Au(001)/CuAl2-type W$_{2}$B(101) interface by ML-r2SCAN+rVV10 (remark: this method failed a lab check) -> work of separation 3.6 J/m²
Al$_{3}$Sc(111)/Co2Si-type Ni$_{2}$Si(101) interface by ML-r2SCAN+rVV10 (remark: this method failed a lab check) -> work of separation 3.3 J/m²
Cu(001) on LaGaO3(010) (orthorhombic perovskite structure) by ML-r2SCAN+rVV10 (remark: this method failed a lab check) -> work of separation 2.1 J/m²
Y(0001) on CaZrO3(001) (orthorhombic perovskite structure) by ML-r2SCAN+rVV10 (remark: this method failed a lab check) -> work of separation 1.9 J/m²
Hf(0001) on LaB6(111) (calcium hexaboride structure) by ML-r2SCAN+rVV10 (remark: this method failed a lab check) -> work of separation 3.2 J/m²
TiN(001)/scheelite-type BaWO$_{4}$(001) interface by ML-r2SCAN+rVV10 (remark: this method failed a lab check) -> work of separation 0.7 J/m²
W(110)/C40-type TaSi$_{2}$(11$\bar{2}$1) interface by ML-r2SCAN+rVV10 (remark: this method failed a lab check) -> work of separation 4.8 J/m²
Re(0001)/trigonal boria-type B$_{2}$O$_{3}$(01$\bar{1}$1) interface by ML-r2SCAN+rVV10 (remark: this method failed a lab check) -> work of separation 0.6 J/m²